Estimates only: a machine-learned model predicted what each named method would give, and no value below is a calculation or measurement. Some random noise has been added.

As for a defect pair in 1L-WSe2 with a single Li adatom next to a single S adatom, the complex binding energy (sum of the two neutral formation energies minus that of the neutral pair) with ML-predicted DFT-HSE06 comes out at about 1.4 eV.
Using ML-predicted DFT-HSE06, we find that the binding energy (positive if they attract) (between neutral defects) for a defect pair of substitutional S on the P site and substitutional O on the P site (S_P–O_P) in GaP is 0.40 eV.
In the ML-predicted DFT-r2SCAN description of the copper(001)/rutile-structured tin dioxide (110) stack with a sheet density of 8.2e14 C atoms per cm² between the layers (remark: not checked against measurements), the work of adhesion (energy per area to part the interface into relaxed surfaces, leaving the impurity where the energy is lower) is about 0.91 J/m2.
Result for a defect pair of a substitutional Cu impurity at the Si site and a B interstitial in Si2N2O (No. 36), ML-predicted DFT-HSE06 level, pairing energy (> 0 is attractive) for neutral pair from neutral constituents: 9.0 eV.
For the bismuth–sulfur complex (Bi$_\text{Ge}$–S$_\text{Ge}$) in α-Ge, we find the ML-predicted DFT-HSE06 association energy (energy cost of separating the pair) for neutral defects to be 1.47 eV.
This section concerns niobium(110)/Zr-terminated orthorhombic perovskite-structured calcium zirconate (010) with P at a dose of 7.8e14 cm^-2 between film and substrate (remark: not checked against measurements), whose relaxed work of separation in ML-predicted DFT-r2SCAN is about 0.7 J/m2.
Density functional theory with ML-predicted DFT-r2SCAN puts the dopant segregation energy (positive if the dopant prefers the semiconductor interior to every interface site) for one Pt atom in an interstitial position at the plane of contact between Sc0.8Y0.2O1.5 and silicon(001) (remark: an idealized interface; a learned potential made the glass) at -0.9 eV.
Applied to the defect in Si (elemental silicon) made by adding Pd at an interstitial site to the vacancy-centred Ge2V cluster (remark: all defects neutral), ML-predicted DFT-HSE06 gives the interstitial trapping energy as about 4.0 eV.
